Machine-learning estimates, not calculations

ML-predicted r²SCAN+rVV10 predicts that an orthorhombic lanthanum scandate (001)/rhombohedral barium titanate (11-20) stack has a work of separation W_sep of 2.79 J/m2.